Surrogate-model predictions

Formula, Space group, System, Method, Remark, Result
bixbyite In2O3, -, Al atom occupying an In site paired with a Be_In substitution, estimated HSE06, shallow levels aren't counted, +1/0 level below the conduction band minimum 1.61 eV
wurtzite ZnO, P63mc, first-neighbour pair formed by the N-on-O substitution and substitutional Lu on the Zn site, ML-HSE06, shallow levels aren't counted, ε(+1/0) measured down from the conduction band edge 1.72 eV
β-SiC, -, Br on Si's site next to interstitial Ni, ML-predicted HSE06, shallow levels aren't counted, depth of the +1/0 level below the CBM 0.34 eV
monoclinic HfO2, -, nearest-neighbour pair of Si occupying one Hf site and the C_i defect, ML-HSE06, shallow levels aren't counted, depth of the -3/-4 level below the CBM 0.16 eV
orthorhombic Si2N2O, -, Ge on Si's site next to a vacancy of N, surrogate HSE06, shallow levels aren't counted, transition level below conduction band (+1/0) 3.75 eV
monoclinic ZrO2, -, C substituting for O beside Ba replacing a Zr atom, ML-HSE06, shallow levels aren't counted, depth of the -1/-2 level below the CBM 1.78 eV
"Hf0.5Zr0.5O2 in hafnia's polar orthorhombic form, with Hf and Zr in alternate (001) planes", -, complex of Mg on the Zr sublattice and substitutional Lu on the Hf site at nearest-neighbour separation, ML-predicted HSE06, shallow levels aren't counted, energy of the +2/+1 transition below the conduction band bottom 5.2 eV
wurtzite BeO, -, "extra, interstitial Cr atom beside Mo replacing a Be atom", surrogate HSE06, shallow levels aren't counted, ε(0/-1) measured down from the conduction band edge 1.94 eV
α-quartz SiO2, -, nearest-neighbor pair of Y in place of one Si atom and a C atom occupying an O site, surrogate HSE06, shallow levels aren't counted, E_C − ε(-2/-3) 1.63 eV
zinc-blende GaAs, -, complex of substitutional Fe on the Ga sublattice and a Si atom occupying a Ga site, surrogate HSE06, shallow levels aren't counted, transition level below conduction band (+1/0) 1.16 eV
rock-salt MgO, -, In_Mg-Sc_Mg complex, ML-HSE06, shallow levels aren't counted, transition level below conduction band (+2/+1) 1 eV
C-type Y2O3, -, complex of the P_O substitutional defect and Na on the Y sublattice at nearest-neighbour separation, estimated HSE06, shallow levels aren't counted, transition level below conduction band (-1/-2) 2.31 eV
diamond-cubic Ge, Fd-3m, interstitial O adjacent to Zn on the Ge sublattice, ML-estimated HSE06, shallow levels aren't counted, CBM-referenced depth of ε(0/-1) 0.67 eV
alpha-quartz GeO2, -, B on Ge's site next to La on Ge's site, ML-estimated HSE06, shallow levels aren't counted, energy of the 0/-1 transition below the conduction band bottom 3.38 eV